Properties predicted by machine learning for real and hypothetical materials (not calculations).

* Ag6Fe2SnS8 (P-4m2, #115), absolute temperature 300 K: ML-DFT (r2SCAN) coherences' conductivity κC as a percentage of total lattice thermal conductivity 29.2
* ZnNiSb2O5 (P21/c, #14): ML-DFT (r2SCAN) largest site-resolved magnetic moment 1.65 μB
* NaCu3S2 (P-3m1): ML-r²SCAN+rVV10 Young's modulus E 38.0 GPa
* K3SeS3Br (R3m, #160): ML-r²SCAN shifted to the HSE06 gap ordinary refractive index at 589 nm 2.03